We take the ML-estimated atomic volume Ω of GdNiAsO to be 16.37 Å³.
In the case of BaCeGe2S6, the room-temperature ML-estimated mean atomic volume is 26.4 Å³.
Room-temperature ML-estimated bulk modulus of Ta0.21W0.79B: 310 GPa
The ML-estimated coefficient of linear thermal expansion associated with neodymium dioxide is 10.5 10⁻⁶/K.